Estimates only: a machine-learned model predicted what each named method would give, and no value below is a calculation or measurement. Some random noise has been added.

The short answer is that the ML-estimated HSE06 defect binding energy (pair and separate parts all uncharged, positive means bound) for α-Al2O3 containing a single Ni atom replacing Al and the Al monovacancy as nearest neighbours is 1.8 eV.
Modelling substitutional Ca on the B site immediately neighbouring vanadium at a site normally held by B in bulk hexagonal BN with ML-estimated HSE06, one finds that the neutral-pair binding energy (positive when the pair is more stable than its separate neutral parts) is about 5.01 eV.
The entry for an interstitial C atom and P at a site normally held by N on neighbouring sites in bulk hexagonal BN records the ML-estimated HSE06 binding energy (separated minus paired, all defects neutral) as about 3.7 eV.
Going by ML-estimated HSE06, the neutral-pair binding energy (positive when the pair is more stable than its separate neutral parts) for the 1NN complex of Pt at an interstitial site with the Br_O substitutional defect in α-Al2O3 should be 0.6 eV.
For reference, the ML-estimated HSE06 pair binding energy (neutral charge states, negative if unbound) for a single Ta interstitial directly beside Na at a site normally held by B in cubic BN is 7.0 eV.
We consider a complex of Be on the Ti sublattice and interstitial Cr at nearest-neighbour separation in SrTiO3 (I4/mcm), for which the ML-estimated HSE06 neutral-pair binding energy is 5.6 eV.
In the ML-estimated HSE06 description of the 1NN complex of Sb substituting for Ga with a single Co atom replacing Ga in Ga2O3 (remark: all defects neutral), the pairwise binding energy is 0.65 eV.
Using ML-estimated HSE06, we find that the binding energy (drop in energy from two distant neutral defects to one neutral pair) for one vanadium atom in an interstitial position immediately neighbouring one Cu atom in place of a host Ga atom in GaP (F-43m) is 2.9 eV.
In the case of an extra Na atom between lattice sites with Ta occupying one Hf site as its nearest neighbour in HfO2 (Pca21), the pair binding energy (energy of the isolated neutral defects minus that of the neutral pair) from ML-estimated HSE06 is about 0.7 eV.
Our ML-estimated HSE06 estimate of the association energy (energy released on pairing, with all species neutral) for a defect pair in zinc-blende AlAs with an extra Ni atom between lattice sites next to B substituting for Al is 0.5 eV.
Modelling Sb substituting for O with substitutional Sn on the Si site as its nearest neighbour in SiO2 (P3221) with ML-estimated HSE06, one finds that the pair stabilization energy (energy saved by combining two neutral defects into a neutral complex) is about 0.87 eV.
The neutral-pair binding energy (positive when the pair is more stable than its separate neutral parts) for the nearest-neighbour pair of Sc at a site normally held by In and interstitial S in In2O3, according to ML-estimated HSE06, is 0.2 eV.
